Machine-learning estimates, not calculations

ML-estimated HSE06 run on 3C-SiC, B substitutional on Si adjacent to a Be substitutional on Si finished: binding energy (positive if they attract) (Fermi level at the valence band's top) = 0.62 eV